{"compound": "Ba7Ra8SrGe8", "space_group": "P4212", "method": "ML-r2SCAN", "valence-band hole effective mass [m₀]": 0.74}
{"compound": "Ag16ScAl15Se8S24", "space_group": "P1, No. 1", "method": "ML-r2SCAN", "valence-band hole effective mass [m₀]": 3.02}
{"compound": "Li8Mn3CdH4F24", "space_group": "P21/m", "method": "ML-r2SCAN", "valence-band hole effective mass [m₀]": 22.6}
{"compound": "Na2MgP2O7", "space_group": "C2/c, No. 15", "method": "ML-r2SCAN", "valence-band hole effective mass [m₀]": 5.7}
{"compound": "K5AuO2(CO3)", "space_group": "Pmm2, No. 25", "method": "ML-r²SCAN+rVV10", "valence-band hole effective mass [m₀]": 3.3}
{"compound": "K2RhH2I8", "space_group": "P2_1/c, No. 14", "method": "ML-r2SCAN", "valence-band hole effective mass [m₀]": 2.55}
{"compound": "SrLu6Ge7O24", "space_group": "P2_1/c, No. 14", "method": "ML-r2SCAN", "valence-band hole effective mass [m₀]": 12.9}
{"compound": "Cu2CaGeS4", "space_group": "I-42m, No. 121", "method": "ML-r2SCAN", "valence-band hole effective mass [m₀]": 1.04}